Values estimated by a neural network for real and hypothetical materials (not simulated directly)

We ran ML-r2SCAN+rVV10 with HSE06 band edges on P63/mmc ScTe(10-10) on P-3m1 PbCu2Bi2(0001) (remark: this method failed a lab check) and found that its Ec − EF at the interface is 0.1 eV. When the Ag (110)/InOF (101) contact is calculated with ML-r2SCAN+rVV10 with HSE06 band edges (remark: this method failed a lab check), the Ec − EF at the interface is -0.1 eV. We ran ML-r2SCAN+rVV10 with HSE06 band edges on Fm-3m Cu(110) on F-43m ScNiBi(110) (remark: this method failed a lab check) and found that its Ec − EF at the interface is 0.3 eV. We ran ML-r2SCAN+rVV10 with HSE06 band edges on the Ti3Al (10-10)/cubic C (111) contact, lattice match 4 (remark: this method failed a lab check) and found that its Ec − EF at the interface is 4.1 eV. We ran ML-r2SCAN+rVV10 with HSE06 band edges on Fm-3m HoAs(100) on I4/mcm Ba3TiS5(001) (remark: this method failed a lab check; 4f levels left out) and found that its Ec − EF at the interface is 1.0 eV. We ran ML-r2SCAN+rVV10 with HSE06 band edges on the Ti2AlN (0001)/SiGe (110) contact, lattice match 2 (remark: this method failed a lab check) and found that its Ec − EF at the interface is 0.6 eV. We ran ML-r2SCAN+rVV10 with HSE06 band edges on the LaSe (100)/TlBiS2 (01-12) contact (remark: this method failed a lab check) and found that its Ec − EF at the interface is -0.7 eV. We ran ML-r2SCAN+rVV10 with HSE06 band edges on Pmmn TaNi3(100) on Pmn21 Cu2ZnSiS4(110) (remark: this method failed a lab check) and found that its Ec − EF at the interface is 1.5 eV. When P63/mmc Pm(0001) on Pmc21 AlInN2(110) [wurtzite (10-10)] is calculated with ML-r2SCAN+rVV10 with HSE06 band edges (remark: this method failed a lab check; 4f levels left out), the Ec − EF at the interface is 0.3 eV. When the Pt (100)/BiCuS2 (001) contact is calculated with ML-r2SCAN+rVV10 with HSE06 band edges (remark: this method failed a lab check), the Ec − EF at the interface is 0.2 eV. We ran ML-r2SCAN+rVV10 with HSE06 band edges on the Ag (111)/ZnTiO3 (0001) contact (remark: this method failed a lab check) and found that its Ec − EF at the interface is 1.8 eV. When the Au (100)/ZnAs2 (100) contact is calculated with ML-r2SCAN+rVV10 with HSE06 band edges (remark: this method failed a lab check), the Ec − EF at the interface is 0.6 eV. When Pm-3m NdZn(100) on Pa-3 RuS2(100) is calculated with ML-r2SCAN+rVV10 with HSE06 band edges (remark: this method failed a lab check; 4f levels left out), the Ec − EF at the interface is 0.1 eV. We ran ML-r2SCAN+rVV10 with HSE06 band edges on Pm-3m PrMg(100) on P4/nmm LiOH(001) (remark: this method failed a lab check; 4f levels left out) and found that its Ec − EF at the interface is 0.7 eV. We ran ML-r2SCAN+rVV10 with HSE06 band edges on the YRh2 (110)/BaS (100) contact, lattice match 2 (remark: this method failed a lab check) and found that its Ec − EF at the interface is 0.5 eV. When the Cd (0001)/ThO2 (111) contact is calculated with ML-r2SCAN+rVV10 with HSE06 band edges (remark: this method failed a lab check), the Ec − EF at the interface is 2.3 eV. We ran ML-r2SCAN+rVV10 with HSE06 band edges on the WC (10-10)/BaGeO3 (001) contact (remark: this method failed a lab check) and found that its Ec − EF at the interface is 1.5 eV. When Im-3m Na(110) on I4/mmm Ca4As2O(001) is calculated with ML-r2SCAN+rVV10 with HSE06 band edges (remark: this method failed a lab check), the Ec − EF at the interface is 0.3 eV. When Pm-3m HoTl(110) on P-3m1 Ag2BaS2(0001) is calculated with ML-r2SCAN+rVV10 with HSE06 band edges (remark: this method failed a lab check; 4f levels left out), the Ec − EF at the interface is 0.1 eV. When the Zr (0001)/V2O5 (001) contact is calculated with ML-r2SCAN+rVV10 with HSE06 band edges (remark: this method failed a lab check), the Ec − EF at the interface is 0.2 eV. When the WC (10-10)/CdTe (110) contact is calculated with ML-r2SCAN+rVV10 with HSE06 band edges (remark: this method failed a lab check), the Ec − EF at the interface is 0.1 eV. When the HoRh (100)/La2SiO5 (100) contact, lattice match 2 is calculated with ML-r2SCAN+rVV10 with HSE06 band edges (remark: this method failed a lab check; 4f levels left out), the Ec − EF at the interface is 2.0 eV. When the Nb6C5 (110)/AlInAs2 (112) [zincblende (110)] contact is calculated with ML-r2SCAN+rVV10 with HSE06 band edges (remark: this method failed a lab check), the Ec − EF at the interface is 0.7 eV. We ran ML-r2SCAN+rVV10 with HSE06 band edges on P63/mmc Ti3Al(10-10) on I4/mmm Ba3In2O6(001) (remark: this method failed a lab check) and found that its Ec − EF at the interface is -0.4 eV. We ran ML-r2SCAN+rVV10 with HSE06 band edges on the ThSe (100)/PbBrF (001) contact (remark: this method failed a lab check) and found that its Ec − EF at the interface is -0.3 eV. When the Ir (111)/Zn3Mo2O9 (001) contact is calculated with ML-r2SCAN+rVV10 with HSE06 band edges (remark: this method failed a lab check), the Ec − EF at the interface is 1.9 eV. When I4/mmm WSi2(101) on Pmn21 Cu3PSe4(010) is calculated with ML-r2SCAN+rVV10 with HSE06 band edges (remark: this method failed a lab check), the Ec − EF at the interface is 0.4 eV. When the ErSb (100)/CuSbS2 (001) contact is calculated with ML-r2SCAN+rVV10 with HSE06 band edges (remark: this method failed a lab check; 4f levels left out), the Ec − EF at the interface is 0.4 eV. When Fd-3m NdPt2(111) on P212121 KAs(001) is calculated with ML-r2SCAN+rVV10 with HSE06 band edges (remark: this method failed a lab check; 4f levels left out), the Ec − EF at the interface is 0.5 eV. When the Yb (110)/Sc2Se3 (111) contact is calculated with ML-r2SCAN+rVV10 with HSE06 band edges (remark: this method failed a lab check), the Ec − EF at the interface is 0.1 eV. When the LaMg (111)/cubic CdSe (110) contact is calculated with ML-r2SCAN+rVV10 with HSE06 band edges (remark: this method failed a lab check), the Ec − EF at the interface is -0.3 eV. When the Nb (110)/BiOCl (001) contact, lattice match 2 is calculated with ML-r2SCAN+rVV10 with HSE06 band edges (remark: this method failed a lab check), the Ec − EF at the interface is -0.3 eV.